Machine-learning estimates, not calculations

- Pm-3m PdCu3(110) on P63/mmc Ho(10-11): surrogate r²SCAN+rVV10 interfacial work of separation 3.69 J/m2
- film of tetragonal Nb5Te4(100) on cubic TiRu(111): surrogate r²SCAN+rVV10 interfacial work of separation 2.46 J/m2
- film of cubic BaSnO3(100) on trigonal CaCd2P2(10-11): surrogate r²SCAN+rVV10 interfacial work of separation 1.63 J/m2
- film of tetragonal PdHg(101) on tetragonal PbF4(001): surrogate r²SCAN+rVV10 (remark: this method failed a lab check: work of separation) interfacial work of separation 1.44 J/m2
- film of hexagonal VB2(10-11) on cubic NaF(100): surrogate r²SCAN+rVV10 (remark: this method failed a lab check: work of separation) interfacial work of separation 0.36 J/m2
- film of tetragonal MoSi2(110) on tetragonal K2PdCl4(111): surrogate r²SCAN+rVV10 (remark: this method failed a lab check: work of separation) interfacial work of separation 1.4 J/m2
- film of orthorhombic YCuS2(100) on monoclinic Ba2Bi2O5(011): surrogate r²SCAN+rVV10 interfacial work of separation 0.8 J/m2
- CoAl(110) on corundum-structured In2O3(0001): surrogate r²SCAN+rVV10 (remark: this method failed a lab check: a work of adhesion's change between two substrates) interfacial work of separation 1.76 J/m2
- film of cubic Laves phase NdMg2(100) on orthorhombic LaRh(001): surrogate r²SCAN+rVV10 interfacial work of separation 1.92 J/m2
- Hf(0001) on MoC(10−11): surrogate r²SCAN+rVV10 (remark: this method has passed no lab check, and failed one on pairs that react) interfacial work of separation 4.57 J/m2
- film of monoclinic NbTe2(20-1) on tetragonal Ni2B(211): surrogate r²SCAN+rVV10 interfacial work of separation 1.34 J/m2
- film of body-centered cubic Nb(110) on triclinic Mg2V2O7(001): surrogate r²SCAN+rVV10 (remark: this method failed a lab check: work of separation) interfacial work of separation 2.02 J/m2
- P-43m Cu3NbSe4(110) on Ibam SiS2(010): surrogate r²SCAN+rVV10 interfacial work of separation 0.38 J/m2
- film of cubic BAs(111)A on cubic K2PtCl6(111): surrogate r²SCAN+rVV10 interfacial work of separation 1.14 J/m2
- film of hexagonal MoN(10-10) on PbFCl-type LaSF(001): surrogate r²SCAN+rVV10 (remark: this method failed a lab check: work of separation) interfacial work of separation 1.09 J/m2
- film of tetragonal Cu2CdSiTe4(110) on cubic CdS(110): surrogate r²SCAN+rVV10 interfacial work of separation 0.73 J/m2
- film of hexagonal Nb3Se4(10-10) on NaCl-type NaH(100): surrogate r²SCAN+rVV10 (remark: this method failed a lab check: work of separation) interfacial work of separation 1 J/m2
- film of rutile-type IrO2(110) on hexagonal Co(10-10): surrogate r²SCAN+rVV10 interfacial work of separation 2.68 J/m2
- film of B2 YbIn(110) on orthorhombic ZrGe2(001): surrogate r²SCAN+rVV10 interfacial work of separation 2.06 J/m2
- film of cubic NiAl(110) on orthorhombic Si2CN4(100): surrogate r²SCAN+rVV10 (remark: this method failed a lab check: work of separation) interfacial work of separation 1.27 J/m2
- P63/mmc Re(10-10) on Pnnm CrB4(100): surrogate r²SCAN+rVV10 interfacial work of separation 5.61 J/m2
- film of hexagonal Sm(0001) on TiSi2(111) [Fddd]: surrogate r²SCAN+rVV10 interfacial work of separation 2.73 J/m2
- film of cubic ScAl3(110) on α-Ta(100): surrogate r²SCAN+rVV10 interfacial work of separation 3.81 J/m2
- film of orthorhombic CaAg(001) on hexagonal WC(10-11): surrogate r²SCAN+rVV10 interfacial work of separation 2.43 J/m2
- Pm-3m Ti3InN(111) on P21/m ZrTe3(001): surrogate r²SCAN+rVV10 interfacial work of separation 1.65 J/m2
- film of tetragonal Y2BiO2(103) on D0a Cu3Al(100): surrogate r²SCAN+rVV10 interfacial work of separation 1.55 J/m2
- Fm-3m TbTe(100) on P42/mnm RuO2(110): surrogate r²SCAN+rVV10 interfacial work of separation 2.9 J/m2
- film of hexagonal BaAg5(0001) on tetragonal FePt(001): surrogate r²SCAN+rVV10 interfacial work of separation 2.66 J/m2
- film of orthorhombic PtGe2(010) on cubic ScAs(100): surrogate r²SCAN+rVV10 interfacial work of separation 1.12 J/m2
- film of cubic ZrN(100) on trigonal Sm2O2S(0001): surrogate r²SCAN+rVV10 (remark: this method failed a lab check: work of separation) interfacial work of separation 1.88 J/m2
- Pm-3m MgAu(111) on C2/m Gd3BiO3(20-1): surrogate r²SCAN+rVV10 (remark: this method failed a lab check: work of separation) interfacial work of separation 1.76 J/m2
- P4/nmm TaMoN(001) on P63/mmc Tm(10-10): surrogate r²SCAN+rVV10 interfacial work of separation 2.51 J/m2